Neither calculated nor measured, every value below is a machine-learned model's estimate of what the named method would find. Some random noise has been added.

For the defect binding energy (pair and separate parts all uncharged, positive means bound) for a defect pair in SiGe, ordered as zinc blende (the real alloy is random) with Zr on the Ge sublattice next to Pd at a site normally held by Ge, the estimated HSE06 value is 1.1 eV.
Our estimated HSE06 estimate of the interstitial-to-cluster binding energy for the Li interstitial attached to the dopant-decorated vacancy Al3V in Si (Fd-3m) (remark: all defects neutral) is 0.95 eV.
The estimated HSE06 number for the pairing energy (isolated neutral defects minus neutral pair, positive if bound) of a pair of adjacent defects in Ge (Fd-3m) comprising Au substituting for Ge and the Ag_i defect is 1.2 eV.
Entry for substitutional Sr on the Si site and interstitial Ti in adjacent positions in the Si (Fd-3m) lattice: estimated HSE06 defect-pair binding energy (all species neutral, positive for attraction) = 2.51 eV.
The value we adopt for the estimated HSE06 binding energy (cost of moving the two defects far apart, all species neutral) of a defect pair in silicon with S on the Si sublattice next to a single vanadium interstitial is 1.3 eV.
Density functional theory with estimated HSE06 puts the association energy (energy released on pairing, with all species neutral) for the Cd_Ge substitutional defect with the Mn_i defect as its nearest neighbour in SiGe (F-43m) at about 1.6 eV.
For Pt at an interstitial site added to a monovacancy with two Se substituted in its first shell in Ge (Fd-3m), the capture energy (drop in energy on adding one neutral interstitial to the neutral cluster) at the estimated HSE06 level of theory is 2.5 eV.
Note that the estimated HSE06 incremental binding energy (separate cluster and interstitial minus the combined complex, all neutral) for the complex formed when an extra Cu atom between lattice sites joins the vacancy-dopant cluster S2V in Ge (Fd-3m) is 2.77 eV.
Note on a complex of interstitial S and an interstitial Pt atom at nearest-neighbour separation in germanium: binding energy (energy released when two neutral defects form a neutral pair) with estimated HSE06 is 1.01 eV.
If estimated HSE06 is used for the nearest-neighbour configuration of Ag at an interstitial site and an interstitial Au atom in SiGe, the resulting neutral complex binding energy is 1.77 eV.
At the estimated HSE06 level, the trap binding energy (last interstitial only, all species neutral, positive if trapped) for a single Au interstitial held at the B2V cluster in Ge is 4.85 eV.
Estimated HSE06 | a defect pair in silicon with Mn at an interstitial site next to Ti at an interstitial site | neutral-pair binding energy (positive when the pair is more stable than its separate neutral parts) | 1.50 eV
For the total neutral-cluster binding energy of a vacant site bordered by one B and one Sb in substitutional positions in germanium, estimated HSE06 yields 1.3 eV.
Checked the estimated HSE06 pair binding energy for a defect pair in SiGe, ordered as zinc blende (the real alloy is random) with Re occupying one Ge site next to As occupying one Si site (remark: all defects neutral) and got 1.5 eV.
Estimated HSE06 puts the binding energy of the added interstitial for an extra Nb atom between lattice sites trapped by a monovacancy with one In substituted in its first shell in germanium (remark: all defects neutral) at 2.6 eV.
Property: cumulative binding energy; system: the dopant-decorated vacancy SeIn2V in silicon (remark: all defects neutral); estimated HSE06 value: 5.9 eV.
Estimated HSE06 puts the pair binding energy (energy of the isolated neutral defects minus that of the neutral pair) for the S_Ge substitutional defect paired with substitutional Re on the Si site at nearest-neighbour distance in SiGe at 2.0 eV.
The short answer is that the estimated HSE06 neutral-pair binding energy for SiGe containing one Al atom in place of a host Si atom and a single Be atom replacing Ge as nearest neighbours is -0.01 eV.
